# Predictions of a model fitted to DFT for real and hypothetical materials (not simulated directly)

Formula	Space group	Functional	Result
monoclinic intermetallic Nb4RhPd3	Pm, No. 6	ML-r2SCAN	elastic constant (C66) 58.1 GPa
monoclinic lithium zirconium tantalum nitride Li2Zr2TaN5	C2/c, No. 15	ML-r2SCAN	volume 11.3 Å³ per atom
hexagonal intermetallic La5Ni2Pd5	P6_3/mmc, No. 194	ML-r2SCAN	states at the Fermi level 0.666 per eV per atom
In0.3125Al0.625Ga0.0625As/Ge on GaAs(001)	-	ML-HSE06 + SOC	estimated second layer's gap 0.72 eV